Estimated by a model fitted to DFT

At the ML-estimated r2SCAN+rVV10 level, trigonal BaSb2O6(10-11) with a hexagonal close-packed Os(0001) overlayer (remark: this method failed a lab check: work of separation) shows a work per unit area to separate the interface into two free surfaces of 1.66 J/m^2.
According to ML-estimated r2SCAN+rVV10, cubic ScS(100) with a β-Co(111) overlayer has a work per unit area to separate the interface into two free surfaces of 2.03 J/m^2.